## Cr3Co2N2(0001) surface in P6_3/mmc, #194
ML-r2SCAN results
r²SCAN adsorption energy of Cl: -1.51 eV

## BaZnSb2(001) surface in Pmmn, #59
ML-BEEF-vdW, on RPBE's structures results
BEEF-vdW-computed energy of adsorption for CH3: 0.90 eV

## BeCdSi2Sb4(100) surface in I-4, #82
ML-RPBE results
H adsorption energy (RPBE): 0.08 eV

## LaYInAl in F-43m, (110) surface
an ML model of the study of adsorption in HSE06+D4 (starting from r2SCAN's structures) results
adsorption energy of hydrogen from HSE06 with the D4 dispersion correction: -0.88 eV

## SrIn2Se4(110) surface in I-4, #82
an ML model of the study of adsorption in HSE06 (starting from r2SCAN+rVV10's structures) results
H adsorption energy (HSE06): 0.74 eV

## ordered Cd0.75Zn0.25Se(210) surface in P-43m, #215
ML-RPBE results
E_ads of CO (RPBE): -0.15 eV

## theta-Cr7Al45(20-1) surface
an ML model of the study of adsorption in HSE06 (starting from r2SCAN's structures) results
HSE06 adsorption energy of H2O: -0.66 eV

## SbP2Te3(0001) surface in P-3m1, #164
ML-r2SCAN results
r²SCAN adsorption energy of O: 1.56 eV

## MgSb2Te2 in R-3m, (01-12) surface
ML-RPBE results
N adsorption energy (RPBE): 1.61 eV

## Co6Al19(131) surface in C2/m, #12
an ML model of the study of adsorption in HSE06+D4 (starting from r2SCAN's structures) results
adsorption energy of hydrogen from HSE06 with the D4 dispersion correction: -0.69 eV

## In8Au3 in C2/m, (131) surface
ML-RPBE results
C adsorption energy (RPBE): 4.27 eV

## La4Pt9Si24(010) surface in C2/m, #12
ML-r2SCAN results
r²SCAN adsorption energy of F: -1.97 eV

## Cu7PdBi(0001) surface in P3m1, #156
an ML model of the study of adsorption in HSE06 (starting from r2SCAN's structures) results
HSE06 adsorption energy of HCOO: -0.64 eV

## CdIn2Te4 (cadmium indium telluride) in I-42m, #121, (102)-oriented surface
an ML model of the study of adsorption in HSE06+D4 (starting from r2SCAN+rVV10's structures) results
adsorption energy of oxygen from HSE06 with the D4 dispersion correction: 1.91 eV

## CuAlO2 (cuprous aluminate) in I-42d, #122, (213)-oriented surface
ML-r2SCAN results
r²SCAN adsorption energy of F: -1.33 eV

## Pt2Pd6Si(10-10) surface in P-3m1, #164
ML-RPBE results
E_ads of COOH (RPBE): -0.60 eV

## Ni2Tc7(0001) surface in P-31m, #162
ML-RPBE results
O adsorption energy (RPBE): -0.34 eV

## Rh3CuBe3(001) surface in I4mm, #107
ML-RPBE results
N adsorption energy (RPBE): -0.50 eV

## Bi4Au3O12(301) surface in Im-3, #204
ML-r2SCAN results
r²SCAN adsorption energy of H: -1.97 eV

## Ti2Co2Ga(101) surface in P4_2/mnm, #136
ML-RPBE results
Cl adsorption energy (RPBE): -1.91 eV

## RuSeS(100) surface in P2_13, #198
ML-RPBE results
E_ads of CH3 (RPBE): 0.85 eV

## MnCd2Te3O9(112) surface in P2_1/c, #14
an ML model of the study of adsorption in HSE06+D4 (starting from r2SCAN's structures) results
energy of adsorption of CO from the D4-corrected HSE06 hybrid functional: -0.44 eV

## AuPd2Ge6(0001) surface in P-3m1, #164
an ML model of the study of adsorption in HSE06 (starting from r2SCAN's structures) results
HSE06 adsorption energy of OH: 0.32 eV

## TiAs (titanium arsenide) in P6_3/mmc, #194, (10-10)-oriented surface
an ML model of the study of adsorption in HSE06+D4 (starting from r2SCAN's structures) results
adsorption energy of sulfur from HSE06 with the D4 dispersion correction: -1.92 eV